Rough figures, taken from calculations and perturbed at random

Q: What does approximate HSE06 hybrid DFT give for N on O's site next to a vacancy of O in monoclinic HfO2 in P21/c?
A: The ε(0/+) − E_v is 4.5 eV.